Surrogate-model predictions:

At the ML-r²SCAN level, orthorhombic Sr₃Ge₂Si₂ in Immm, orthorhombic shows an intrinsic resistivity at 300 K of 52 micro-ohm cm.
According to ML-r2SCAN with HSE06's shift, a-Hf–Nb–Ta–O (28 at.% Hf, 3.3 at.% Nb, 1.3 at.% Ta and 67.4 at.% O) (remark: a learned potential made the glass; this method failed a lab check) has an estimated Tauc gap of 4.52 eV.